| Crystal | Theory | Remark | Result |
|---|---|---|---|
| interface of In0.5Al0.5As0.875Sb0.125 with In0.25Al0.625Ga0.125Sb, (001) orientation, at the in-plane lattice constant of InAs | ML-HSE06 + SOC | this method failed a lab check | CBO (In0.25Al0.625Ga0.125Sb relative to In0.5Al0.5As0.875Sb0.125) 0.8 eV |
| interface of In0.625Al0.1875Ga0.1875As with Al0.9375Ga0.0625As0.6875Sb0.3125, (001) orientation, at the in-plane lattice constant of GaAs | ML-HSE06 + SOC | this method failed a lab check | CBO (Al0.9375Ga0.0625As0.6875Sb0.3125 relative to In0.625Al0.1875Ga0.1875As) 0.4 eV |
| interface of AlSb0.1875As0.8125 with AlP, (001) orientation, at the in-plane lattice constant of InP | ML-HSE06 + SOC | this method failed a lab check | CBO (AlP relative to AlAs0.8125Sb0.1875) -0.4 eV |
| interface of In0.1875Ga0.8125As0.6875Sb0.3125 with In0.125Ga0.875As0.875Sb0.125, (110) orientation, at the in-plane lattice constant of AlAs0.625Sb0.375 | ML-HSE06 + SOC | this method failed a lab check | CBO (In0.125Ga0.875As0.875Sb0.125 relative to In0.1875Ga0.8125As0.6875Sb0.3125) -0.2 eV |
| In0.3125Ga0.6875As0.75P0.25/ZnSe on GaAs(110) | ML-HSE06 + SOC | this method failed a lab check | CBO (ZnSe relative to In0.3125Ga0.6875As0.75P0.25) 0.2 eV |
| interface of Ge0.375Si0.625 with Ge0.96875Si0.03125, (001) orientation, at the in-plane lattice constant of AlAs0.875Sb0.125 | ML-HSE06 + SOC | this method failed a lab check | CBO (Si0.03125Ge0.96875 relative to Si0.625Ge0.375) 0.4 eV |
| interface of CdTe0.25S0.75 with In0.6875Al0.1875Ga0.125As, (001) orientation, at the in-plane lattice constant of GaSb | ML-HSE06 + SOC | this method failed a lab check | CBO (In0.6875Al0.1875Ga0.125As relative to CdS0.75Te0.25) -0.2 eV |
| interface of Cd0.5625Zn0.4375Se with Al0.1875In0.8125P, (001) orientation, at the in-plane lattice constant of GaAs | ML-HSE06 + SOC | this method failed a lab check | CBO (In0.8125Al0.1875P relative to Zn0.4375Cd0.5625Se) 0.5 eV |
| interface of Ga0.6875Al0.3125Sb with Ga0.0625Al0.9375Sb, (001) orientation, at the in-plane lattice constant of GaSb | ML-HSE06 + SOC | this method failed a lab check | CBO (Al0.9375Ga0.0625Sb relative to Al0.3125Ga0.6875Sb) 0.2 eV |
| interface of Mg0.875Cd0.125S with GaP0.125As0.875, (110) orientation, at the in-plane lattice constant of Ge | ML-HSE06 + SOC | this method failed a lab check | CBO (GaAs0.875P0.125 relative to Cd0.125Mg0.875S) -0.3 eV |
| interface of In0.0625Al0.8125Ga0.125As with Al0.875In0.125As, (001) orientation, at the in-plane lattice constant of AlP | ML-HSE06 + SOC | this method failed a lab check | CBO (In0.125Al0.875As relative to In0.0625Al0.8125Ga0.125As) -0.1 eV |
| interface of Ga0.875Al0.125As with Ga0.3125Al0.6875As, (001) orientation, at the in-plane lattice constant of GaAs | ML-HSE06 + SOC | this method failed a lab check | CBO (Al0.6875Ga0.3125As relative to Al0.125Ga0.875As) 0.2 eV |
| interface of Al0.625Ga0.375As0.125P0.875 with Al0.6875In0.3125As, (110) orientation, at the in-plane lattice constant of GaP | ML-HSE06 + SOC | this method failed a lab check | CBO (In0.3125Al0.6875As relative to Al0.625Ga0.375As0.125P0.875) -0.3 eV |
| In0.6875Ga0.3125P/In0.5Al0.125Ga0.375As on GaAs(001) | ML-HSE06 + SOC | this method failed a lab check | CBO (In0.5Al0.125Ga0.375As relative to In0.6875Ga0.3125P) -0.2 eV |
| interface of Ge with In0.125Al0.875P0.875Sb0.125, (001) orientation, at the in-plane lattice constant of GaAs | ML-HSE06 + SOC | this method failed a lab check | CBO (In0.125Al0.875P0.875Sb0.125 relative to Ge) -0.2 eV |
| GaAs0.6875P0.3125/AlAs0.875Sb0.125 on GaSb(001) | ML-HSE06 + SOC | this method failed a lab check | CBO (AlAs0.875Sb0.125 relative to GaAs0.6875P0.3125) 0.5 eV |
| interface of InAs with Ga0.4375Al0.5625Sb, (001) orientation, at the in-plane lattice constant of InP | ML-HSE06 + SOC | this method failed a lab check | CBO (Al0.5625Ga0.4375Sb relative to InAs) 1.1 eV |
| interface of MgSe0.6875S0.3125 with GaSb0.3125As0.6875, (110) orientation, at the in-plane lattice constant of InAs | ML-HSE06 + SOC | this method failed a lab check | CBO (GaAs0.6875Sb0.3125 relative to MgS0.3125Se0.6875) -0.9 eV |
| interface of In0.25Ga0.75As0.25Sb0.75 with Ga0.875In0.125Sb, (001) orientation, at the in-plane lattice constant of ZnSe | ML-HSE06 + SOC | this method failed a lab check | CBO (In0.125Ga0.875Sb relative to In0.25Ga0.75As0.25Sb0.75) 0.1 eV |
| interface of GaSb with InP0.375As0.625, (001) orientation, at the in-plane lattice constant of InAs0.5625Sb0.4375 | ML-HSE06 + SOC | this method failed a lab check | CBO (InAs0.625P0.375 relative to GaSb) -0.6 eV |
| interface of InP0.5As0.5 with Al0.3125Ga0.6875P0.125Sb0.875, (001) orientation, at the in-plane lattice constant of InP | ML-HSE06 + SOC | this method failed a lab check | CBO (Al0.3125Ga0.6875P0.125Sb0.875 relative to InAs0.5P0.5) 0.9 eV |
| interface of GaSb0.6875As0.3125 with Al0.4375Ga0.5625As0.5625Sb0.4375, (001) orientation, at the in-plane lattice constant of AlAs0.625Sb0.375 | ML-HSE06 + SOC | this method failed a lab check | CBO (Al0.4375Ga0.5625As0.5625Sb0.4375 relative to GaAs0.3125Sb0.6875) 0.3 eV |
| interface of GaP with Ga0.25Al0.75As, (001) orientation, at the in-plane lattice constant of GaAs0.5625P0.4375 | ML-HSE06 + SOC | this method failed a lab check | CBO (Al0.75Ga0.25As relative to GaP) 0.0 eV |
| MgSe/ZnSe0.75Te0.25 on InAs0.5625P0.4375(001) | ML-HSE06 + SOC | this method failed a lab check | CBO (ZnSe0.75Te0.25 relative to MgSe) -0.5 eV |
| In0.75Al0.1875Ga0.0625As0.75Sb0.25/AlAs0.1875Sb0.8125 on InP(001) | ML-HSE06 + SOC | this method failed a lab check | CBO (AlAs0.1875Sb0.8125 relative to In0.75Al0.1875Ga0.0625As0.75Sb0.25) 0.7 eV |
| interface of In0.125Ga0.875As0.625Sb0.375 with GaP0.1875As0.8125, (001) orientation, at the in-plane lattice constant of InP | ML-HSE06 + SOC | this method failed a lab check | CBO (GaAs0.8125P0.1875 relative to In0.125Ga0.875As0.625Sb0.375) 0.0 eV |
| interface of Ga0.5625Al0.4375As with Al0.75Ga0.25As0.875Sb0.125, (110) orientation, at the in-plane lattice constant of GaAs0.25P0.75 | ML-HSE06 + SOC | this method failed a lab check | CBO (Al0.75Ga0.25As0.875Sb0.125 relative to Al0.4375Ga0.5625As) -0.3 eV |
| interface of Al0.9375In0.0625Sb with InP0.875As0.125, (001) orientation, at the in-plane lattice constant of GaSb | ML-HSE06 + SOC | this method failed a lab check | CBO (InAs0.125P0.875 relative to In0.0625Al0.9375Sb) -1.0 eV |
| interface of Ga0.3125Al0.6875P with Ga0.375Al0.625P, (110) orientation, at the in-plane lattice constant of GaAs | ML-HSE06 + SOC | this method failed a lab check | CBO (Al0.625Ga0.375P relative to Al0.6875Ga0.3125P) 0.0 eV |
| Al0.25Ga0.75Sb/In0.75Al0.25As0.875P0.125 on InAs(110) | ML-HSE06 + SOC | this method failed a lab check | CBO (In0.75Al0.25As0.875P0.125 relative to Al0.25Ga0.75Sb) -0.9 eV |
| GaAs/In0.0625Ga0.9375As on AlAs0.6875Sb0.3125(001) | ML-HSE06 + SOC | this method failed a lab check | CBO (In0.0625Ga0.9375As relative to GaAs) -0.1 eV |
| interface of In0.25Ga0.75As0.1875Sb0.8125 with GaSb, (001) orientation, at the in-plane lattice constant of AlSb | ML-HSE06 + SOC | this method failed a lab check | CBO (GaSb relative to In0.25Ga0.75As0.1875Sb0.8125) 0.3 eV |